orthorhombic As$_{2}$B$_{6}$S$_{15}$Si$_{3}$W$_{3}$ [Fmmm] was studied in ML-DFT (r2SCAN), where its electronic permittivity by r2SCAN equals 7.26.
Zr$_{2}$Pd deposited on diamond(001) was studied in ML-r2SCAN with HSE06 band edges (remark: this method failed a lab check), where its electron barrier equals 3.92 eV.
tetragonal MoO$_{4}$Pt (112) [I$\bar{4}$] was studied in ML-DFT (r2SCAN), where its surface energy equals 0.64 J/m².
Within ML-hybrid DFT (HSE06), rhombohedral Ba$_{2}$CaO$_{12}$Sc$_{6}$ (20$\bar{2}$5) [R$\bar{3}$c] (from the bulk band edges) is found to have an ionization energy of 5.71 eV.
YAu deposited on AlGaN$_{2}$(10$\bar{1}$0) was studied in ML-r2SCAN with HSE06 band edges (remark: this method failed a lab check), where its electron barrier equals 1.77 eV.
Within ML-hybrid DFT (HSE06), a Cr substitutional on W (CrW) in orthorhombic AlO$_{4}$W [Immm] (remark: further charges may be stable) is found to have a transition level above valence band (0/-1) of 1.16 eV.
hexagonal Al$_{2}$Ca$_{4}$MnO$_{8}$Sr (10$\bar{1}$0) [P6$_{3}$/m] was studied in ML-DFT (r2SCAN), where its ionization energy equals 2.95 eV.
Interstitial He (He$_{\mathrm{i}}$) in cubic HeLa$_{8}$N$_{8}$ [F$\bar{4}$3m] was studied in ML-hybrid DFT (HSE06) (remark: further charges may be stable), where its transition level above valence band (+1/0) equals 1.27 eV.
Within ML-DFT (r2SCAN), a HfTl gate electrode on amorphous HfO$_{2}$ (remark: a learned potential made the glass) is found to have a unrelaxed work of separation of 1.70 J/m².
amorphous Ge49As24S18Te9 was studied in ML-DFT (r2SCAN) (remark: a learned potential made the glass), where its static dielectric constant equals 22.1.
monoclinic Al$_{2}$CuO$_{12}$P$_{3}$ [C2] was studied in ML-r2SCAN+U, where its formation energy equals -2.45 eV per atom.
Within ML-HSE06 with spin–orbit coupling, GaAs0.5625P0.4375/In0.3125Al0.5625Ga0.125P on GaAs(001) (remark: this method failed a lab check) is found to have a hole barrier from the first layer into the second of 0.61 eV.
Within ML-HSE06 with spin–orbit coupling, the InGaAs (In fraction 0.4375)/InAlAs (In fraction 0.75) heterojunction on a (001) In$_{0.5}$Al$_{0.5}$As substrate (remark: this method failed a lab check) is found to have a hole barrier from the first layer into the second of 0.07 eV.
Within ML-r2SCAN+rVV10, an Ir(100) contact to 1L-BiOI is found to have a unrelaxed work of separation of 0.97 J/m².
a crystalline Nb$_{3}$Ru gate electrode on amorphous Al$_{2}$O$_{3}$ was studied in ML-DFT (r2SCAN) (remark: a learned potential made the glass; this method failed a lab check), where its effective work function equals 4.10 eV.
a GaN channel with an amorphous B$_{0.9}$Lu$_{0.1}$S$_{1.5}$ dielectric was studied in ML-r2SCAN with hybrid band edges (remark: a learned potential made the glass; this method failed a lab check), where its electron barrier equals 2.36 eV.
TiRe deposited on AlGaN$_{2}$(10$\bar{1}$0) was studied in ML-r2SCAN with HSE06 band edges (remark: this method failed a lab check), where its electron barrier equals 1.46 eV.
Tl5SrZrNbSe8 [Pc] was studied in ML-r2SCAN+rVV10, where its bulk modulus equals 24.6 GPa.
orthorhombic GeMg$_{3}$O [Pnma] was studied in ML-r2SCAN and r2SCAN+rVV10, where its electronic permittivity equals 12.4.
Within ML-r2SCAN+rVV10, melt-quenched amorphous (SiO$_{2}$)$_{0.98}$(ZnO)$_{0.02}$ (remark: a learned potential made the glass) is found to have a Young's modulus of 67 GPa.
melt-quenched amorphous As$_{45}$Te$_{19}$Se$_{36}$ (at.%) was studied in ML-r2SCAN+D3 (remark: a learned potential made the glass), where its estimated gap without tail states equals 1.38 eV.
Within ML-r2SCAN+rVV10, melt-quenched amorphous (Ta$_{2}$O$_{5}$)$_{0.611}$(P$_{2}$O$_{5}$)$_{0.159}$(GeO$_{2}$)$_{0.23}$ (remark: a learned potential made the glass) is found to have a density of 6.08 g/cm³.
melt-quenched amorphous Hf$_{19}$In$_{7}$Ge$_{12}$Se$_{62}$ (at.%) was studied in ML-r2SCAN+rVV10 (remark: a learned potential made the glass), where its formation energy equals -0.85 eV/atom.
Within ML-DFT (r2SCAN), C in Rh at 500 K is found to have a free energy of segregation to grain boundaries of -0.77 eV.